# Predictions of a model fitted to DFT (not first-principles results)

[ML-r2SCAN+rVV10] Xe(100) on BaSnF6(01-12) (remark: this method failed a lab check): separation work = 0.13 J/m2
[an ML model of a dielectric-dependent hybrid + spin-orbit coupling] β-AlGaO3/β-Al0.75In0.25GaO3 on β-Al0.5In0.25Ga1.25O3(010) (remark: this method failed a lab check): band offset VBM(β-AlGaO3) − VBM(β-Al0.75In0.25GaO3) = -0.01 eV
[ML-hybrid DFT (HSE06)] C5H6Br2N2 (Cmce): predicted band gap Eg = 3.84 eV
[ML-DFT (r2SCAN)] Ti2Pd6Ge (P-62m): formation energy per atom = -0.60 eV per atom
[ML-DFT (r2SCAN)] CoBa2TeO6 (Cc): K0 = 112 GPa
[ML-r2SCAN+rVV10 with HSE06 band edges] Pm-3m ZrRu(110) on Fm-3m Rb2Se(110) (remark: this method failed a lab check): electron Schottky barrier = 0.03 eV
[ML-DFT (r2SCAN)] PtPd3Ba2As4(113) surface (P-4m2): ΔE_O* (r2SCAN) = 0.10 eV
[ML-DFT (r2SCAN)] Ga3Li4Si3O12Cl sodalite: electron effective mass = 0.52 mₑ
[ML-r2SCAN+rVV10] Ca3V2O8(100) on hexagonal MoS2(0001) (remark: this method failed a lab check): separation work = 0.33 J/m2
[ML-r2SCAN+rVV10] SiInSnWOx glass (Si:In:Sn:W = 59:16:15:10) (remark: a learned potential made the glass): modulus of elasticity = 66 GPa
[ML-DFT (r2SCAN)] Hf-Zr-Al-Ca-O-N glass (cation ratio Hf:Zr:Al:Ca = 33:30:25:12, N/(N+O) = 0.3) (remark: a learned potential made the glass): ε(0) = 19.4
[ML-DFT (r2SCAN)] Ni2BaO3(001) surface (Pmmn): ionization potential = 1.68 eV